ML estimates for known or invented materials:

| crystal | symmetry | functional | incompressibility [GPa] |
|---|---|---|---|
| BiGdTe3 | R-3m | ML-r2SCAN+rVV10 | 27.8 |
| Ag14SbAsS12 | R3 | ML-r2SCAN+rVV10 | 49.4 |